Estimates for ideal, clean interfaces

* interface between iridium(111) and Ta-terminated ditantalum nitride (10−11): estimated r2SCAN+rVV10 (remark: this method has passed no lab check, and failed one on pairs that react) work of separation W_sep 5.74 J/m^2
* Pd3S(001) deposited on Ti2AlC(0001): estimated r2SCAN+rVV10 work of separation W_sep 4.42 J/m^2
* boron arsenide (110) deposited on SrCaGe(100): estimated r2SCAN+rVV10 work of separation W_sep 0.91 J/m^2
* tetragonal molybdenum dioxide (100) deposited on BaCu4S3(010): estimated r2SCAN+rVV10 (remark: this method failed a lab check: work of separation) work of separation W_sep 0.79 J/m^2
* manganese aluminum (201) deposited on lithium antimonide (110): estimated r2SCAN+rVV10 (remark: this method failed a lab check: work of separation) work of separation W_sep 1.43 J/m^2
* P4/mmm FePd(101) on Fm-3m Rh2P(111): estimated r2SCAN+rVV10 work of separation W_sep 2.95 J/m^2
* BaAg5(11-21) deposited on MgAg(100): estimated r2SCAN+rVV10 work of separation W_sep 1.82 J/m^2
* Pnnm NiSb2(010) on I4/mmm Th2N2Te(101): estimated r2SCAN+rVV10 (remark: this method failed a lab check: work of separation) work of separation W_sep 0.9 J/m^2
* YGe3(010) deposited on SrPd5(10-10): estimated r2SCAN+rVV10 work of separation W_sep 3.62 J/m^2
* calcium molybdate (101) deposited on strontium tungstate (101): estimated r2SCAN+rVV10 work of separation W_sep 1.21 J/m^2
* Fddd TiSi2(010) on Pbam Ca2SnO4(010): estimated r2SCAN+rVV10 (remark: this method failed a lab check: work of separation) work of separation W_sep 2.24 J/m^2
* chromium tetraboride (100) deposited on manganese(II) oxide (100): estimated r2SCAN+rVV10 (remark: this method failed a lab check: work of separation) work of separation W_sep 2.28 J/m^2
* NbRu(101) deposited on Pd3Te2(010): estimated r2SCAN+rVV10 work of separation W_sep 2.93 J/m^2
* aluminum(111) deposited on cubic lead titanate (100): estimated r2SCAN+rVV10 (remark: this method failed a lab check: work of separation) work of separation W_sep 1.44 J/m^2
* PtCoO2(0001) deposited on KNdS2(0001): estimated r2SCAN+rVV10 (remark: this method failed a lab check: work of separation) work of separation W_sep 1.24 J/m^2
* scandium monosulfide (100) deposited on nickel subsulfide (10-11): estimated r2SCAN+rVV10 work of separation W_sep 1.49 J/m^2
* rubidium hexachlorostannate (110) deposited on aluminum fluoride (11-20): estimated r2SCAN+rVV10 work of separation W_sep 0.6 J/m^2
* R32 Ni3S2(21-31) on C2/m TiO(001): estimated r2SCAN+rVV10 work of separation W_sep 2.31 J/m^2
* CuAl(11-2) deposited on SrZn2As2(10-11): estimated r2SCAN+rVV10 (remark: this method failed a lab check: work of separation) work of separation W_sep 1.33 J/m^2
* hexagonal zinc sulfide (0001)A deposited on cesium hexachloroplumbate(IV) (111): estimated r2SCAN+rVV10 work of separation W_sep 0.85 J/m^2
* Pm-3m FeNi3(100) on R-3m BaTiF6(11-20): estimated r2SCAN+rVV10 (remark: this method failed a lab check: work of separation) work of separation W_sep 0.66 J/m^2
* P4/nmm WO3(001) on Fm-3m Cs2PtCl6(100): estimated r2SCAN+rVV10 work of separation W_sep 0.16 J/m^2
* dinickel silicide (101) deposited on strontium chloride (111): estimated r2SCAN+rVV10 (remark: this method failed a lab check: work of separation) work of separation W_sep 0.55 J/m^2
* aluminum niobate (110) deposited on cesium tellurium chloride (110): estimated r2SCAN+rVV10 work of separation W_sep 0.33 J/m^2
* Pt2B(0001) deposited on SrCaSn(001): estimated r2SCAN+rVV10 (remark: this method failed a lab check: work of separation) work of separation W_sep 2.47 J/m^2
* zirconium(0001) deposited on PdCu3(111): estimated r2SCAN+rVV10 work of separation W_sep 3.97 J/m^2
* samarium(0001) deposited on pentavanadium trisilicide (110): estimated r2SCAN+rVV10 work of separation W_sep 3.32 J/m^2
* LaZn(111) deposited on Ti2AlC(0001): estimated r2SCAN+rVV10 work of separation W_sep 2.94 J/m^2
* niobium digermanide (10-10) deposited on protactinium nitride (100): estimated r2SCAN+rVV10 work of separation W_sep 2.45 J/m^2
* barium sulfide (100) deposited on praseodymium oxychloride (001): estimated r2SCAN+rVV10 work of separation W_sep 0.26 J/m^2
* P6/mmm NbAu2(11-20) on I4/mmm OsAl2(101): estimated r2SCAN+rVV10 (remark: this method failed a lab check: work of separation) work of separation W_sep 3.53 J/m^2
* hexagonal lanthanum(0001) deposited on zinc-blende boron nitride (110): estimated r2SCAN+rVV10 (remark: this method failed a lab check: work of separation) work of separation W_sep 1.62 J/m^2